Estimates for ideal, clean interfaces

CuPd(110) bonded to BeO(11−20) by ML-predicted r²SCAN+rVV10 (remark: this method failed a lab check: a work of adhesion's change between two substrates) => work of separation 0.88 J/m²
Na(110) bonded to Re-terminated ReB2(0001) by ML-predicted r²SCAN+rVV10 (remark: this method has passed no lab check, and failed one on pairs that react) => work of separation 1.47 J/m²
Ir2Si(001) on MnPS3(001) by ML-predicted r²SCAN+rVV10 (remark: this method failed a lab check: work of separation) => work of separation 0.81 J/m²
Be(10-10) on tetragonal HfO2(101) by ML-predicted r²SCAN+rVV10 (remark: this method failed a lab check: work of separation) => work of separation 1.24 J/m²
Pm-3m LaZn(111) on P63/mmc Al5C3N(0001) by ML-predicted r²SCAN+rVV10 (remark: this method failed a lab check: work of separation) => work of separation 1.45 J/m²
TiSi2(010) [Cmcm] on MgCN2(01-12) by ML-predicted r²SCAN+rVV10 (remark: this method failed a lab check: work of separation) => work of separation 1.05 J/m²
Nb(110) bonded to HfC(001) by ML-predicted r²SCAN+rVV10 (remark: this method has passed no lab check, and failed one on pairs that react) => work of separation 3.3 J/m²
V(110) bonded to BaO-terminated BaTiO3(001) by ML-predicted r²SCAN+rVV10 (remark: this method failed a lab check: a work of adhesion's change between two substrates) => work of separation 1.23 J/m²
GaF3(01-12) on ZnPtF6(01-12) by ML-predicted r²SCAN+rVV10 => work of separation 1.44 J/m²
α-W(111) on ErMg(100) by ML-predicted r²SCAN+rVV10 => work of separation 3.66 J/m²
Fm-3m NbC(100) on R-3m NaRhO2(0001) by ML-predicted r²SCAN+rVV10 (remark: this method failed a lab check: work of separation) => work of separation 0.7 J/m²
Zr3O(10-11) on Mo2GaC(0001) by ML-predicted r²SCAN+rVV10 => work of separation 3.68 J/m²
BeO(10-10) on Na2PtO2(011) by ML-predicted r²SCAN+rVV10 => work of separation 0.73 J/m²
Mg(0001) on CrO2(101) by ML-predicted r²SCAN+rVV10 => work of separation 2.72 J/m²
P-31m Ta2N(0001) on R-3c NaNO3(0001) by ML-predicted r²SCAN+rVV10 (remark: this method failed a lab check: work of separation) => work of separation 4.21 J/m²
Zr3O(0001) on Na(110) by ML-predicted r²SCAN+rVV10 => work of separation 1.32 J/m²
Nb3Si2(100) on HfSiS(001) by ML-predicted r²SCAN+rVV10 => work of separation 2.03 J/m²
Ni3P(110) on Si(110) by ML-predicted r²SCAN+rVV10 (remark: this method failed a lab check: work of separation) => work of separation 2.57 J/m²
Ag(001) bonded to MgGa2O4(001) by ML-predicted r²SCAN+rVV10 (remark: this method failed a lab check: a work of adhesion's change between two substrates) => work of separation 0.82 J/m²
SrSn(010) on ScF3(110) by ML-predicted r²SCAN+rVV10 (remark: this method failed a lab check: work of separation) => work of separation 0.62 J/m²
TiAl(101) on TiSi(110) (FeB structure) by ML-predicted r²SCAN+rVV10 (remark: this method has passed no lab check, and failed one on pairs that react) => work of separation 3.04 J/m²
Hf(10-11) on Pt2Si(100) by ML-predicted r²SCAN+rVV10 => work of separation 4.62 J/m²
β-MoTe2(001) on PdCoO2(01-12) by ML-predicted r²SCAN+rVV10 => work of separation 0.69 J/m²
ZrMo2(111) on KH(100) by ML-predicted r²SCAN+rVV10 (remark: this method failed a lab check: work of separation) => work of separation 1.18 J/m²